Ca/a-SiO2 stack
functional: ML-r2SCAN meta-GGA
remark: a learned potential made the glass
work of separation W_sep without relaxation: 3.30 J/m^2

orthorhombic TlAg47S24 (thallium silver sulfide) (Amm2)
functional: ML-r2SCAN meta-GGA
remark: without LO-TO splitting
top zone-centre optical mode: 320 cm-1

orthorhombic GaAl3Sb4 (gallium aluminum antimonide) (Pmn21), H interstitial (H(i))
functional: an ML model of the study of a defect (r²SCAN, against HSE06's band edges)
remark: further charges may be stable
E_form (mid-gap Fermi level, growth conditions favoring the defect): 1.63 eV

KF (100) (Fm-3m) on a SrBi2O4 (100) (C2/m) substrate
functional: ML-r²SCAN+rVV10 with HSE06 band edges
valence-band offset (KF minus SrBi2O4): -2.86 eV